In place of calculations or measurements, all entries below give a machine-learned model's estimate of what the named method would yield. Some random noise has been added.

What does surrogate HSE06 give for the binding energy Eb for neutral pair from neutral constituents (positive if bound) of the C-Se pair (C(Ge)–Se(Ge)) in diamond-cubic germanium (Fd-3m, No. 227)? about 1.2 eV.
If you need the binding energy (positive if they attract) (between neutral defects) for a fluorine–sodium defect pair (FSi–NaSi) in silicon-I, surrogate HSE06 gives 3.6 eV.
Using surrogate HSE06, we find that the binding energy (energy cost of separating the pair) for neutral defects for the S-Y pair ($\mathrm{S_{Ge}}$–$\mathrm{Y_{Ge}}$) in diamond-cubic germanium (Fd$\bar{3}$m, No. 227) is about 2.8 eV.
When a Zn_Si-Co_i pair in zinc-blende Si0.5Ge0.5 (ordered mixed crystal) is treated with surrogate HSE06, the binding energy (positive if they attract) (between neutral defects) is 1.51 eV.
Next is a monovacancy with four Te substituted in its first shell in Ge, where surrogate HSE06 puts the total binding energy (energy released on assembling the neutral cluster from isolated neutral defects) at 9.0 eV.
Turning to Cd on Ge's site next to Sc on Ge's site in zinc-blende SiGe (F-43m, an ordered alloy), the surrogate HSE06 binding energy of the complex (neutral pair from neutral constituents, positive means attraction) amounts to about 0.8 eV.
[surrogate HSE06] The sequential binding energy (energy with which the preformed neutral cluster holds one further neutral interstitial) for one W atom in an interstitial position bound to the vacancy-centred C2V cluster in silicon (Si) is 3.74 eV.
With exchange and correlation described by surrogate HSE06, the pair binding energy (positive = bound) for neutral pair from neutral constituents for F on Ge's site next to interstitial S in zinc-blende SiGe (F-43m, an ordered alloy) is 3.58 eV.
We report the surrogate HSE06 E<sub>bind</sub> (positive = bound) for neutral pair from neutral constituents for Cd on Ge's site next to F on Ge's site in diamond-cubic Ge (Fd-3m) as 1.72 eV.
Within surrogate HSE06, the E_b (neutral defects, isolated defects minus complex) for the Ga–Ta complex (Ga_{Ge}–Ta_{Ge}) in diamond-cubic Ge (Fd-3m, #227) comes to 0.5 eV.
The surrogate HSE06 total complex binding energy (summed formation energies of the neutral constituents minus that of the neutral cluster) for a vacant site bordered by three In and one P in substitutional positions in diamond cubic Si (Fd-3m) is about 6.61 eV.
Property: overall cluster binding energy (all species neutral, positive when more stable than the fully separated parts); system: the vacancy-centred SbBe3V cluster in Si-I; surrogate HSE06 value: 6.5 eV.
